These calculated values have been blurred a little, so none is exact

According to approximate r2SCAN, the +2 state of interstitially diffusing Cr in orthorhombic Si2N2O (unpaired electrons: 4) has a migration energy (along [0 0 1]) of 0.1 eV.
According to approximate HSE06, Ge substituting for Si and one Ge atom in place of a host Si atom on neighbouring sites in beta-Si3N4 has an association energy for Ge_Si(0) + Ge_Si(0) → Ge_Si–Ge_Si(0) of 0.29 eV.
At the approximate HSE06 level, the W_In-Zr_In complex in bixbyite In2O3 shows a stabilization energy of the pair in W_In(+3) + Zr_In(+1) + e⁻ → W_In–Zr_In(+3) of -0.64 eV.
According to approximate HSE06, the F_O-O_i pair in alpha-Al2O3 (space group R-3c) (remark: the host may rearrange around F_O–O_i(+2); the host may rearrange around F_O–O_i(+1)) has a thermodynamic +2/+1 level above the valence band of 0.98 eV.